Machine-learning estimates, not calculations

surrogate HSE06 run on monoclinic HfO2, In on the Hf site paired with an O_i interstitial finished: fixed-charge binding energy (q = +2) = 0.7 eV
estimated HSE06 run on monoclinic ZrO2 (P21/c), Ca on Zr's site next to In on Zr's site (remark: shallow levels aren't counted) finished: -1/-3 level relative to the VBM = 1.67 eV